Surrogate-model predictions

1. β-Ga2O3, Mo_Ga-V_Ga pair: ML-predicted HSE06 binding energy with pair and constituents neutral 4.72 eV
2. 4H-SiC in P63mc, Sc_Si-Be_i complex: ML-HSE06 stabilization energy of the pair in Sc_Si(-1) + Be_i(+2) → Sc_Si–Be_i(+1) 1.96 eV
3. Si3N4 in P63/m, C substituting N and migrating via a N vacancy carrying total charge +2, β-phase: ML-estimated r2SCAN migration barrier 3.93 eV
4. bixbyite In2O3 in Ia-3, In on O's site next to a vacancy of O: estimated HSE06 association energy for In_O(+5) + v_O(+2) → In_O–v_O(+7) -1.97 eV
5. wurtzite AlN in P63mc, nearest-neighbor pair of a chromium interstitial and phosphorus in place of one aluminum atom: ML-predicted HSE06 binding energy of the pair in charge state -2 2.41 eV
6. NiSi in Pnma, vacancy-assisted Ag on Si sites (with V_Si), orthorhombic: estimated r2SCAN kinetic barrier to long-range diffusion 1.87 eV
7. baddeleyite-type HfO2, F on O's site next to interstitial Cu: surrogate HSE06 binding energy (positive if they attract) (F_O(+1) + Cu_i(+2) → F_O–Cu_i(+3)) -0.42 eV
8. 2H-WSe2, Zn_W substitution beside O substituting for Se: ML-estimated HSE06 binding energy for E_F pinned at mid-gap 0.33 eV
9. silicon, extra Mn atom between lattice sites adjacent to the Bi_Si substitutional defect: ML-predicted HSE06 neutral binding energy 0.44 eV
10. low quartz (SiO2), Hf on Si's site next to S on O's site: ML-estimated HSE06 energy released by the reaction Hf_Si(0) + S_O(+2) → Hf_Si–S_O(+2) 1.87 eV
11. LaAlO3 in R-3c, vanadium interstitial migration, rhombohedral, q = +2: estimated r2SCAN migration barrier 2.04 eV
12. wurtzite GaN in P63mc, first-neighbour pair formed by Mg occupying one Ga site and Nb at a site normally held by Ga: estimated HSE06 (remark: shallow levels aren't counted) (+1/0) level measured from the valence band maximum 2.54 eV
13. cuprite (Cu2O), Al_Cu-H_i pair: ML-predicted HSE06 binding energy of the neutral pair 0.18 eV
14. cubic Sc2O3 in Ia-3, substitutional Sc on the O site directly beside the Sr-on-Sc substitution: surrogate HSE06 energy released by the reaction Sc_O(-1) + Sr_Sc(-1) → Sc_O–Sr_Sc(-2) 0.1 eV
15. monoclinic ZrO2, F_O-Sn_Zr pair: ML-predicted HSE06 Fermi-level-dependent binding energy at the host's own trapped hole's level -0.07 eV
16. HfZrO4 in Pc, complex of an Al atom occupying a Zr site and a V_O vacancy, an ordered alloy: ML-HSE06 binding energy associated with Al_Zr(-1) + v_O(+1) → Al_Zr–v_O(0) 0.7 eV